Estimates for ideal, clean interfaces

estimated r2SCAN+rVV10 gives a CuSbS2(001)/NiO(100) junction a work of separation of 0.8 J/m².